Learned estimates of DFT results for real and hypothetical materials (not calculations)

## Co₂VPb in No. 12, (100) face
ML-r2SCAN results
E_surf: 0.43 J/m²

## Hg₀.₂₅Zn₀.₅₆₂₅Cd₀.₁₈₇₅Se₀.₄₃₇₅Te₀.₅₆₂₅/InGaAs (In content 68.75%) heterojunction on a (001) GaSb substrate
ML-HSE06+SOC results
remark: this method failed a lab check
E_v(Hg₀.₂₅Zn₀.₅₆₂₅Cd₀.₁₈₇₅Se₀.₄₃₇₅Te₀.₅₆₂₅) - E_v(In₀.₆₈₇₅Ga₀.₃₁₂₅As): -0.23 eV